{"formula": "trigonal Sr3Se2S", "sg": "P-3m1, #164", "xc": "ML-r²SCAN+rVV10", "shear modulus of elasticity [GPa]": 32.7}
{"formula": "monoclinic AgAlSeS", "sg": "Cc, #9", "case": "selenium monovacancy, in the growth limit that most favours this defect", "xc": "ML-r²SCAN with HSE06 band edges", "remark": "further charges may be stable", "defect formation energy with E_F halfway between the VBM and CBM [eV]": 2.27}